Approximate values from a learned model for real and hypothetical materials (not calculations).

formula  space group  system  theory  remark  result
Ge31Se24Si24Te21 glass  -  -  ML-r2SCAN+rVV10  a learned potential made the glass  energy of formation ΔEf -0.03 eV atom⁻¹
P3N5  C2/c  O on N's site  ML-hybrid DFT (HSE06)  further charges may be stable  (+1/0) defect level above the top of the valence band 2.98 eV
Ti2SiO5  I4_1/amd  -  ML-DFT (r2SCAN)  -  CBM effective mass 2.30 m_0
SrMoO4(001) (scheelite structure) with a Fe(110) overlayer  -  -  ML-r2SCAN+rVV10 with HSE06 band edges  -  Ec − EF at the interface 0.86 eV
C7H6NNaO3S2  P2_12_12_1  (001)-oriented surface, from the bulk band edges  ML-r2SCAN+rVV10  -  VBM depth below vacuum 5.33 eV
bcc calcium  -  dilute Cu dopant  ML-DFT (r2SCAN)  -  enthalpy of dissolution of the solute from its elemental form 0.72 eV
YPdPb  P-62m  (10-11)-oriented surface  ML-DFT (r2SCAN)  -  γ_surf 1.06 J m⁻²
potassium magnesium trifluoride  Pm-3m  O replacing F  ML-hybrid DFT (HSE06)  further charges may be stable  (0/−1) defect level above the top of the valence band 4.93 eV